# Learned estimates of DFT results for real and hypothetical materials (not first-principles results)

compound & theory & remark & result \\
\hline
In0.375Ga0.625As0.875Sb0.125/MgS0.8125Se0.1875 on InP(001) & ML-HSE06 with spin–orbit coupling & this method failed a lab check & barrier height for holes going from In$_{0.375}$Ga$_{0.625}$As$_{0.875}$Sb$_{0.125}$ to MgS$_{0.8125}$Se$_{0.1875}$ 2.22 eV \\
In$_{0.1875}$Al$_{0.5625}$Ga$_{0.25}$N/AlN, coherently strained to (0001)-oriented ZnO & ML-HSE06 with spin–orbit coupling & this method failed a lab check & barrier height for holes going from In$_{0.1875}$Al$_{0.5625}$Ga$_{0.25}$N to AlN 0.22 eV \\
In$_{0.0625}$Al$_{0.9375}$As$_{0.5}$P$_{0.5}$/Ga$_{0.25}$Al$_{0.75}$As, coherently strained to (110)-oriented Al$_{0.75}$Ga$_{0.25}$As & ML-HSE06 with spin–orbit coupling & this method failed a lab check & barrier height for holes going from In$_{0.0625}$Al$_{0.9375}$As$_{0.5}$P$_{0.5}$ to Al$_{0.75}$Ga$_{0.25}$As -0.27 eV \\
MgSe$_{0.0625}$S$_{0.9375}$/Ga$_{0.4375}$In$_{0.5625}$P, coherently strained to (001)-oriented Si$_{0.65625}$Ge$_{0.21875}$Sn$_{0.125}$ & ML-HSE06 with spin–orbit coupling & this method failed a lab check & barrier height for holes going from MgS$_{0.9375}$Se$_{0.0625}$ to In$_{0.5625}$Ga$_{0.4375}$P -1.90 eV \\
Mg$_{0.375}$Hg$_{0.625}$Te/Hg$_{0.375}$Cd$_{0.625}$S$_{0.25}$Te$_{0.75}$, coherently strained to (001)-oriented CdTe & ML-HSE06 with spin–orbit coupling & this method failed a lab check & barrier height for holes going from Hg$_{0.625}$Mg$_{0.375}$Te to Hg$_{0.375}$Cd$_{0.625}$S$_{0.25}$Te$_{0.75}$ -0.03 eV \\
Al$_{0.3125}$In$_{0.6875}$As/Al$_{0.9375}$In$_{0.0625}$Sb, coherently strained to (001)-oriented GaSb & ML-HSE06 with spin–orbit coupling & this method failed a lab check & barrier height for holes going from In$_{0.6875}$Al$_{0.3125}$As to In$_{0.0625}$Al$_{0.9375}$Sb -0.32 eV \\
In0.5Ga0.5P/AlAs0.125P0.875 on GaAs0.75Sb0.25(001) & ML-HSE06 with spin–orbit coupling & this method failed a lab check & barrier height for holes going from In$_{0.5}$Ga$_{0.5}$P to AlAs$_{0.125}$P$_{0.875}$ 0.32 eV \\
Ga$_{0.125}$In$_{0.875}$As/Al$_{0.4375}$In$_{0.5625}$As, coherently strained to (001)-oriented AlSb & ML-HSE06 with spin–orbit coupling & this method failed a lab check & barrier height for holes going from In$_{0.875}$Ga$_{0.125}$As to In$_{0.5625}$Al$_{0.4375}$As 0.12 eV \\